single-layer SnO supported on Al(110) was studied in ML-r²SCAN+rVV10 with HSE06 band edges (remark: this method failed a lab check), where its Φ_Bn equals 1.63 eV.
single-layer Bi₂Se₃ supported on 1T-TaSe₂ was studied in ML-r²SCAN+rVV10 with HSE06 band edges (remark: this method failed a lab check), where its Φ_Bn equals -0.38 eV.
single-layer PtSe₂ supported on In(101) was studied in ML-r²SCAN+rVV10 with HSE06 band edges (remark: this method failed a lab check), where its Φ_Bn equals 0.62 eV.
Within ML-r²SCAN+rVV10 with HSE06 band edges, monolayer PtSe2 on TaSe2 (remark: this method failed a lab check) is found to have a Φ_Bn of 1.29 eV.